Estimated by a model fitted to DFT

When I4/mmm TiAl3(001) on Fm-3m Pb(110) is calculated with estimated r2SCAN+rVV10, the work of interfacial separation is 1.7 J m-2.

When the tetragonal InGaSb<sub>2</sub>(001) [zincblende (100)]/half-Heusler TmNiSb(100) interface is calculated with estimated r2SCAN+rVV10, the work of interfacial separation is 1.8 J m-2.

When the tetragonal ThOSe(001)/rhombohedral RbSmSe<sub>2</sub>(10-11) interface is calculated with estimated r2SCAN+rVV10, the work of interfacial separation is 0.3 J m-2.

We ran estimated r2SCAN+rVV10 on the chalcopyrite CuInTe<sub>2</sub>(110)/cubic SnTe(110) interface and found that its work of interfacial separation is 0.6 J m-2.

We ran estimated r2SCAN+rVV10 on Fm-3m TiN(100) on Cmcm SrSn(001) and found that its work of interfacial separation is 0.9 J m-2.

We ran estimated r2SCAN+rVV10 on the zinc-blende BeTe(111)B/monoclinic As<sub>2</sub>Te<sub>3</sub>(100) interface and found that its work of interfacial separation is 0.1 J m-2.

We ran estimated r2SCAN+rVV10 on the η′-Cu<sub>6</sub>Sn<sub>5</sub>(001)/α-W(110) interface and found that its work of interfacial separation is 3.4 J m-2.

When the tetragonal Ba<sub>2</sub>Nb<sub>5</sub>O<sub>9</sub>(001)/L10 MnPt(001) interface is calculated with estimated r2SCAN+rVV10, the work of interfacial separation is 2.6 J m-2.

When the cubic Ca(100)/monoclinic CuAl(001) interface is calculated with estimated r2SCAN+rVV10, the work of interfacial separation is 2.3 J m-2.

We ran estimated r2SCAN+rVV10 on the tetragonal Pb<sub>2</sub>ZrTiO<sub>6</sub>(110) [perovskite (100)]/cubic Mg<sub>3</sub>NF<sub>3</sub>(100) interface and found that its work of interfacial separation is 2.8 J m-2.

When the AgMg(110)–HfSi<sub>2</sub>(101) interface is calculated with estimated r2SCAN+rVV10 (remark: this method has passed no lab check, and failed one on pairs that react), the work of separation (WoS) is 2 J m-2.

We ran estimated r2SCAN+rVV10 on P63/mmc SrIn2P2(0001) on Fm-3m Ar(110) and found that its work of interfacial separation is 0.1 J m-2.

We ran estimated r2SCAN+rVV10 on the AgMg(110)–Bi<sub>2</sub>O<sub>3</sub>(−101) interface (remark: this method failed a lab check: a work of adhesion's change between two substrates) and found that its work of separation (WoS) is 1 J m-2.

We ran estimated r2SCAN+rVV10 on Fddd BaAu2P4(001) on R-3m RbTmO2(10-11) and found that its work of interfacial separation is 0.6 J m-2.

We ran estimated r2SCAN+rVV10 on the orthorhombic HfSi<sub>2</sub>(001)/α-Th(100) interface and found that its work of interfacial separation is 2.8 J m-2.

We ran estimated r2SCAN+rVV10 on the trigonal Ni<sub>2</sub>In<sub>3</sub>(01-11)/cubic VN(100) interface and found that its work of interfacial separation is 1.2 J m-2.